This document contains no calculations or measurements, only machine-learned estimates of what each named method would give. Some random noise has been added.

With exchange and correlation described by surrogate r2SCAN, the relaxed work of separation (cost per unit area of detaching the film, with the impurity on the more favourable face) for baddeleyite-type ZrO2(-111) covered first with H impurities at 1.0e15 cm⁻² and then with Ir(001) (remark: not checked against measurements) is about 0.2 J/m².
The predicted impurity-modified work of separation for TiN(001) in contact with HfSi(111) (FeB structure) across an interface containing 0.41 ML of N (remark: this method has passed no lab check, and failed one on pairs that react), using surrogate r2SCAN+rVV10, is 0.4 J/m².
Modelling Sn(100)/Ti-ended Mn5Si3-type Ti5Si3(0001) with 1.4e15 atoms/cm² of Ti between film and substrate (remark: this method has passed no lab check, and failed one on pairs that react) with surrogate r2SCAN+rVV10, one finds that the work of separation (relaxed, with the impurity staying on whichever surface gives the lower energy) is 3.0 J/m2.
Applied to the Rh(001)/quartz-type SiO2(0001) stack with Mg at a dose of 2.9e14 cm^-2 between the layers (remark: not checked against measurements), surrogate r2SCAN gives the relaxed work of separation (impurity left on the energetically preferred surface) as 0.3 J/m2.
Here the separation energy per unit area (after relaxation, impurity kept on the side that minimizes the energy) for the interface between Au(111) and TaSi2(11-21) (C40 structure) containing a sheet density of 8.7e14 Cr atoms per cm² (remark: this method has passed no lab check, and failed one on pairs that react) is given by surrogate r2SCAN+rVV10 as 3.5 J/m2.
For reference, the surrogate r2SCAN+rVV10 separation energy per unit area (after relaxation, impurity kept on the side that minimizes the energy) for an overlayer of Ba(110) on N-ended antiperovskite-type Ti3AlN(001) with 3.7e14 atoms/cm² of O at the buried interface (remark: this method has passed no lab check, and failed one on pairs that react) is 1.21 J/m².
Evaluating the interfacial work of separation (both surfaces relaxed, impurity retained by the one that binds it more strongly) for the Ga(010)/BeO(11-20) (wurtzite structure) stack with 1.3e15 atoms/cm² of F between the layers (remark: this method failed a lab check: a work of adhesion's change between two substrates) with surrogate r2SCAN+rVV10 gives 0.8 J/m2.
Within surrogate r2SCAN+rVV10, the interfacial work of separation (both surfaces relaxed, impurity retained by the one that binds it more strongly) for Pt(001) deposited over O at a coverage of 0.36 ML on Re-ended ReB2(0001) (rhenium diboride structure) (remark: this method has passed no lab check, and failed one on pairs that react) comes to 3.1 J/m2.
The value we adopt for the surrogate r2SCAN relaxed interfacial work of separation of a layer of Ru(0001) on a substrate of X2 oxyorthosilicate-type Y2SiO5(-111) with O impurities at 1.1e15 cm⁻² sandwiched between them (remark: not checked against measurements) is about 0.56 J/m2.
Within surrogate r2SCAN, the work of separation after relaxation for NiAl(110)/ReB2(10-10) (rhenium diboride structure) with F at 6.9 atoms per nm² between film and substrate (remark: not checked against measurements) comes to about 0.89 J/m².
If you need the impurity-modified work of separation for Ir(001) on zircon-type ZrSiO4(100) with F at a dose of 1.7e14 cm^-2 between them (remark: this method failed a lab check: a work of adhesion's change between two substrates), surrogate r2SCAN+rVV10 gives 1.45 J/m2.
Modelling Mg(0001) bonded to anti-rutile-type Ti2N(111) with 1.2e15 atoms/cm² of Mn in between (remark: this method has passed no lab check, and failed one on pairs that react) with surrogate r2SCAN+rVV10, one finds that the relaxed film-substrate work of separation is 2.8 J/m2.
The surrogate r2SCAN+rVV10 prediction for the interfacial work of separation (both surfaces relaxed, impurity retained by the one that binds it more strongly) of the interface between Sr(111) and N-ended Ta2N(-12-11) (ε-Fe2N structure) containing 13.7 atoms of C per square nanometre (remark: this method has passed no lab check, and failed one on pairs that react) is about 1.8 J/m2.
Here the work of adhesion (energy per area to part the interface into relaxed surfaces, leaving the impurity where the energy is lower) for Co(0001)/TiN(110) (rock salt structure) with 6.3e14 O atoms per square centimetre between film and substrate (remark: not checked against measurements) is given by surrogate r2SCAN as 1.3 J/m2.
Turning to Cu(111) on Sr2TiO4(001) (K2NiF4 structure) with 1 ML of F where the two meet (remark: not checked against measurements), the surrogate r2SCAN work of separation (relaxed separated slabs minus the joined interface, per unit area, with the impurity on its preferred side) amounts to 1.24 J/m².
As for an interface holding 8.9 atoms of Zr per square nanometre between Ta(110) and C-ended Ti3AlC(111) (antiperovskite structure) (remark: not checked against measurements), the relaxed separation work (lower of the values for leaving the impurity on the film or on the substrate) with surrogate r2SCAN comes out at 3.40 J/m2.
Property: interfacial work of separation (both surfaces relaxed, impurity retained by the one that binds it more strongly); system: the NiAl(110)/MgF2(110) (rutile structure) interface after the addition of 0.64 ML of F (remark: this method failed a lab check: a work of adhesion's change between two substrates); surrogate r2SCAN+rVV10 value: 0.73 J/m2.
